Machine-learning estimates, not calculations

With ML-estimated HSE06, we obtain for a vanadium interstitial adjacent to Sr substituting for Hf in orthorhombic HfO2 (space group Pca21, orthorhombic) a binding energy of the complex for Fermi energy at mid-gap (energy cost of separating the pair) of 1.14 eV.

Calculations on Ni_i carrying total charge +2 in ZnSe (space group F-43m) (zinc-blende) with surrogate r2SCAN yield a migration barrier of 0.55 eV.